tetragonal Y3BC3 [P4/mmm] / ML-r²SCAN / interband contribution to ε2 at 1.5 eV: 8.9
orthorhombic SrRhCa2 [Cmcm] / ML-r²SCAN / interband contribution to ε2 at 1.5 eV: 16.8
tetragonal MgCo8 [I4/mmm] / ML-r²SCAN / interband contribution to ε2 at 1.5 eV: 27.0
orthorhombic FeSi3Au16 [Cmmm] / ML-r²SCAN / interband contribution to ε2 at 1.5 eV: 27.7
tetragonal Au2Rh4Sn3Ge [P-4m2] / ML-r²SCAN / interband contribution to ε2 at 1.5 eV: 23.7
Np2NiGe2Bi6Pt3 [P4/nmm] / ML-r²SCAN / interband contribution to ε2 at 1.5 eV: 27.3
rhombohedral La3Ir7Ge2 [R-3m] / ML-r²SCAN / interband contribution to ε2 at 1.5 eV: 41.0
Tm3ZnN [Pnma] / ML-r²SCAN / interband contribution to ε2 at 1.5 eV: 19.4
trigonal Mg9Nb3FeRu3 [P-3] / ML-r²SCAN / interband contribution to ε2 at 1.5 eV: 30.9
orthorhombic NaHg2TeRu2 [Fmmm] / ML-r²SCAN / interband contribution to ε2 at 1.5 eV: 16.6
tetragonal NbNi5Ge [P4/mmm] / ML-r²SCAN / interband contribution to ε2 at 1.5 eV: 43.5
PdAg2ZnY [Imm2] / ML-r²SCAN / interband contribution to ε2 at 1.5 eV: 16.0
cubic ZrTaCo4 [F-43m] / ML-r²SCAN / interband contribution to ε2 at 1.5 eV: 38.0
orthorhombic Pd6RuMg5 [Cmmm] / ML-r²SCAN / interband contribution to ε2 at 1.5 eV: 29.3
tetragonal Mg5Ag4Au [P4/mmm] / ML-r²SCAN / interband contribution to ε2 at 1.5 eV: 14.0
orthorhombic DyZn2 [Imma] / ML-r²SCAN / interband contribution to ε2 at 1.5 eV: 21.4
ScPtIn2 [I4/mmm] / ML-r²SCAN / interband contribution to ε2 at 1.5 eV: 36.6
tetragonal ordered Mg0.8Zn0.2Al [P4/mmm] / ML-r²SCAN / interband contribution to ε2 at 1.5 eV: 27.5
tetragonal Nb4CoNi14Mo [P4_2/mmc] / ML-r²SCAN / interband contribution to ε2 at 1.5 eV: 50.4
monoclinic La16In2Te8Se3S3 [P2_1/c] / ML-r2SCAN+rVV10 / interband contribution to ε2 at 1.5 eV: 8.1
hexagonal Co3CuGa2 [P-6m2] / ML-r²SCAN / interband contribution to ε2 at 1.5 eV: 24.8
tetragonal BaRh2AlGe [P4/nmm] / ML-r²SCAN / interband contribution to ε2 at 1.5 eV: 20.7
monoclinic SrMg12Sc5Sn4Pd8 [P2/m] / ML-r²SCAN / interband contribution to ε2 at 1.5 eV: 22.3
tetragonal MnMo7 [P4/mmm] / ML-r²SCAN / interband contribution to ε2 at 1.5 eV: 38.7
tetragonal La3ZrCu3Ge4Te [P-4] / ML-r²SCAN / interband contribution to ε2 at 1.5 eV: 19.0
orthorhombic Zr4V3Mn5 [Amm2] / ML-r²SCAN / interband contribution to ε2 at 1.5 eV: 32.8
orthorhombic YNiCu [Imma] / ML-r²SCAN / interband contribution to ε2 at 1.5 eV: 28.2
tetragonal Y21Hf4Ga7As6Ru21 [P4/mmm] / ML-r²SCAN / interband contribution to ε2 at 1.5 eV: 22.3
cubic HfNb2Re [Fm-3m] / ML-r²SCAN / interband contribution to ε2 at 1.5 eV: 23.4
monoclinic LaPt4CuIn2 [Cm] / ML-r²SCAN / interband contribution to ε2 at 1.5 eV: 23.8
orthorhombic Sr3Au4In [Immm] / ML-r²SCAN / interband contribution to ε2 at 1.5 eV: 13.1
Au2La4Bi [R-3m] / ML-r²SCAN / interband contribution to ε2 at 1.5 eV: 20.8